# A fitted model's guesses (not calculations)

ML-r2SCAN run on cubic tantalum in Im-3m, dilute-limit V incorporation finished: heat of solution from its element = 0.31 eV
ML-HSE06 run on trigonal CoZnMn10N3F15 in P-31c finished: estimated band gap = 2.77 eV